Learned estimates of DFT results for possibly hypothetical materials (not calculations)

When an Ir₃Ba electrode on amorphous hafnium silicate is calculated with ML-r²SCAN (remark: a learned potential made the glass; this method failed a lab check), the Φ_m,eff is 3.7 eV.

When a largely disordered Hf₃Pd electrode on amorphous hafnium oxide is calculated with ML-r²SCAN (remark: a learned potential made the glass; this method failed a lab check), the Φ_m,eff is 3.5 eV.